A fitted model's guesses for materials that may not exist

ML-r2SCAN with HSE06 band edges run on AlN(000-1) contacted by PdTe2 (remark: this method failed a lab check) finished: hole barrier = 1.99 eV
ML-r2SCAN with HSE06 band edges run on Rh2P on ZnS(110) (remark: this method failed a lab check) finished: hole barrier = 1.84 eV
ML-r2SCAN with HSE06 band edges run on β-Ga2O3(100) contacted by RhSi (remark: this method failed a lab check) finished: hole barrier = 3.73 eV
ML-r2SCAN with HSE06 band edges run on diamond(111) contacted by LaOs2 (remark: this method failed a lab check) finished: hole barrier = 1.43 eV
ML-r2SCAN with HSE06 band edges run on AlGaSb2(001) contacted by TiCu2Al (remark: this method failed a lab check) finished: hole barrier = 0.44 eV
ML-r2SCAN with HSE06 band edges run on BP(110) contacted by Zr2Si (remark: this method failed a lab check) finished: hole barrier = 0.74 eV
ML-r2SCAN with HSE06 band edges run on ZrRu on H-terminated diamond(111) (remark: this method failed a lab check) finished: hole barrier = 1.33 eV
ML-r2SCAN with HSE06 band edges run on AlN(000-1) contacted by TiSi (remark: this method failed a lab check) finished: hole barrier = 3.59 eV
ML-r2SCAN with HSE06 band edges run on Mo8P5 on AlN(000-1) (remark: this method failed a lab check) finished: hole barrier = 3.20 eV
ML-r2SCAN with HSE06 band edges run on V on ZnO(000-1) (remark: this method failed a lab check) finished: hole barrier = 2.47 eV
ML-r2SCAN with HSE06 band edges run on Si(001) contacted by BaSi6, with Te segregation (remark: this method failed a lab check) finished: hole barrier = 0.70 eV
ML-r2SCAN with HSE06 band edges run on NbIr3 on AlN(10-10) (remark: this method failed a lab check) finished: hole barrier = 2.66 eV
ML-r2SCAN with HSE06 band edges run on Ga2AsSb(110) contacted by Sm (remark: this method failed a lab check; 4f levels left out) finished: hole barrier = 0.36 eV
ML-r2SCAN with HSE06 band edges run on GaN(000-1) contacted by HfB2 (remark: this method failed a lab check) finished: hole barrier = 2.94 eV
ML-r2SCAN with HSE06 band edges run on V3B2 on GaP(001) (remark: this method failed a lab check) finished: hole barrier = 1.11 eV
ML-r2SCAN with HSE06 band edges run on ZnSe(001) contacted by CrP2 (remark: this method failed a lab check) finished: hole barrier = 1.01 eV